At the ML-HSE level, interstitial N in InGa3N4 (P-43m) (remark: further charges may be stable) shows a (0/+) donor level above the valence band of 1.85 eV.

According to ML-HSE, Al_Mg in Fr₂Sr₂MgWO₈ (C2) (remark: further charges may be stable) has a (0/+) donor level above the valence band of 2.99 eV.

According to ML-r2SCAN with HSE06 band edges, Nd incorporated on the Ge sublattice in GeSi$_3$ (P-4m2) (remark: further charges may be stable; 4f levels left out) has a (0/+) donor level above the valence band of 0.09 eV.

At the ML-HSE level, Liᵢ in LiAgP₂S₆ (C2/m) (remark: further charges may be stable) shows a (0/+) donor level above the valence band of 2.09 eV.